In1 Na2 Pb1's room-temperature ML-estimated electrical resistivity ρ is 283 μΩ cm.
Ca2 O8 Te3's room-temperature ML-estimated energy of formation is -2.0 eV/atom.
FeSeBr [Pnma]'s room-temperature ML-estimated energy of formation is -0.54 eV/atom.
Ga1 Rb1 Se2's room-temperature ML-estimated high-frequency dielectric constant is 4.1.
Fe9S8's room-temperature ML-estimated average volume per atom is 14.2 Å³ per atom.
H1 O4 Sr1 V1's room-temperature ML-estimated band gap is 3.51 electron volts.
Nb2 Ni1 S4 (space group #8)'s room-temperature ML-estimated Debye temperature is 370 K.
Cl18 Rb2 Re1 W2's room-temperature ML-estimated bulk modulus B is 11.1 GPa.
C1 Rh2 Si1 Tb2's room-temperature ML-estimated Vickers hardness is 7.5 GPa.
Cr4 N2 S3's room-temperature ML-estimated average volume per atom is 12.4 Å³ per atom.
ZnNd2S4's room-temperature ML-estimated average volume per atom is 22 Å³ per atom.
Y4Ti2P2S7's room-temperature ML-estimated band gap is 0.52 electron volts.
Fe3 Hf3 N1's room-temperature ML-estimated tensile modulus is 210 GPa.
Ca5 Ge6 In2's room-temperature ML-estimated lattice thermal conductivity is 1.71 W/(m K).
Be₀.₄Cd₀.₆O's room-temperature ML-estimated band gap is 2.53 electron volts.
B₀.₉₂Fe₀.₀₈'s room-temperature ML-estimated Debye temperature is 1300 K.